A fitted model's guesses for possibly hypothetical materials (not first-principles results).

Formula, Symmetry, System, Functional, Remark, Result
AgInSiSe4, "I-4, No. 82", -, ML-r2SCAN+rVV10, -, effective mass (holes) 1.2 m_0
Ga(010) on PbWO4(001) (scheelite structure), -, -, ML-r2SCAN+rVV10, this method failed a lab check, work of separation 0.5 J m-2
amorphous Sb26Ge15As13Se46, -, -, ML-r2SCAN+D3, a learned potential made the glass, energy of formation per atom -0.1 eV/atom
Fe2Ni5Zn, I4/mmm, -, ML-r²SCAN, -, rigidity modulus 90 GPa
amorphous zirconium silicon oxide (Si/(Zr+Si) = 0.34), -, -, ML-r2SCAN with HSE06's shift, a learned potential made the glass; this method failed a lab check, predicted optical band gap (Tauc) 5.4 eV
Mg2Te3O8 (111), "C2/m, No. 12", from the bulk band edges, ML-HSE, -, IP 6.7 eV
a-TaSiHfOx (Ta:Si:Hf = 71:24:5), -, -, ML-r2SCAN+rVV10, a learned potential made the glass, ΔE_form -3.0 eV/atom
Mn2Rh5 (311), "Cmmm, No. 65", -, ML-r²SCAN, -, E_vac − E_F 4.7 eV
K2YPuS4, "P-1, No. 2", at 300 K, ML-r2SCAN+rVV10, -, lattice thermal conductivity κ_l in the absence of isotopic disorder 3 W/(m·K)
Rb2La12Ag3Sn24, "P6/mmm, No. 191", -, ML-r²SCAN, -, E_f -0.7 eV/atom
Sc3AuGeS7, "P6_3, No. 173", -, ML-HSE, -, electronic dielectric constant 7.4
"a-Ga–Sb–Se (12 at.% Ga, 30 at.% Sb and 58 at.% Se)", -, -, ML-r2SCAN with HSE06's shift, a learned potential made the glass; this method failed a lab check, predicted optical band gap (Tauc) 1.4 eV